ML estimates for real and hypothetical materials:

ML-r²SCAN run on melt-quenched amorphous Co–Ti–P (70 at.% Co, 16 at.% Ti and 14 at.% P) (remark: a learned potential made the glass) finished: mass per unit volume = 7.61 g cm⁻³
ML-r²SCAN run on Mg4HfRh6As6 (Im-3m), (100) surface plane finished: work function Φ = 4.05 eV
ML-r²SCAN run on Y2Rh3Co2 (I4/mmm) finished: modulus of rigidity = 50 GPa
ML-r²SCAN run on LiTlP2O7 (P21), (021) surface, from the bulk band edges finished: ionization energy = 8.25 eV
ML-r²SCAN run on LuTi7Ga15O38 (P21) finished: high-frequency dielectric constant ε∞ = 4.48
ML-r²SCAN run on Nd2ZnSnO6 (P21/c) finished: average lattice thermal conductivity κL at 300 K without isotope scattering (Boltzmann transport equation, r2SCAN) = 4.1 W/(m·K)
ML-r2SCAN with hybrid band edges run on amorphous CaO on 4H-SiC (remark: a learned potential made the glass; this method failed a lab check) finished: electron injection barrier = -0.60 eV
ML-HSE06+SOC run on junction between GaAs and InxAl1−xP (x = 0.0625), strained to GaP (001) (remark: this method failed a lab check) finished: conduction band lineup (In0.0625Al0.9375P measured from GaAs) = -0.51 eV
ML-r²SCAN run on HfTi4Bi (C2/m) finished: incompressibility = 104 GPa
ML-r²SCAN run on Ca4Mg4Fe3H22 (P-43m) (remark: without LO-TO splitting) finished: highest-frequency Γ mode without LO–TO splitting = 1911 1/cm
ML-r2SCAN+U+rVV10 run on Be6Ga9Sn2GeCl27 (R3) finished: hole effective mass mh* = 6.9 m_0
ML-r2SCAN+rVV10 with HSE06 band edges run on AgVO3·H2O (Pnma), silicon replacing vanadium (Si_V) (remark: further charges may be stable) finished: E(0/-1) - E_VBM = 1.26 eV